crystal, symmetry, case, theory, result
Sr6GeN2O, Pmn21, (010) surface, ML-r2SCAN meta-GGA, ionization potential 1.92 eV
Ga8H6C4S3N3, Cm, -, ML-r2SCAN meta-GGA, "κL (avg., isotopically pure, 300 K, r2SCAN-BTE) 7.8 W/m·K"
tetragonal Ba2HgTi3O9, P4/mmm, -, ML-HSE06 hybrid DFT, estimated VBM–CBM gap 2.83 eV
orthorhombic ordered Hf0.5Zr0.5FeCl7, Pna21, -, ML-r²SCAN+U+rVV10, E_form -1.58 eV per atom